Neural-network predictions for possibly hypothetical materials (not first-principles results)

[ML-r2SCAN with HSE06's shift] non-crystalline SiO2-Li2O-Al2O3 (18.4 mol% Li2O and 8.2 mol% Al2O3, balance SiO2) (remark: a learned potential made the glass; this method failed a lab check): estimated Tauc band gap = 6.77 eV
[ML-r2SCAN with HSE06's shift] amorphous Si72Mg28 oxynitride with 42% N (remark: a learned potential made the glass; this method failed a lab check): estimated Tauc band gap = 5.20 eV
[ML-r2SCAN with HSE06's shift] amorphous B77Ba23 oxide (remark: a learned potential made the glass; this method failed a lab check): estimated Tauc band gap = 6.67 eV
[ML-r2SCAN with HSE06's shift] non-crystalline Al2O3-SrO-La2O3 (24.6 mol% SrO and 9.6 mol% La2O3, balance Al2O3) (remark: a learned potential made the glass; this method failed a lab check): estimated Tauc band gap = 5.98 eV